Neural-network predictions for materials that may not exist

ML-r²SCAN+U+rVV10 run on MnNpI6 (P-31m) finished: me* = 10 m_e
ML-r²SCANh run on MnPo3O7 (P-1) (remark: without LO-TO splitting) finished: highest phonon wavenumber at q = 0 (without LO–TO splitting) = 682 1/cm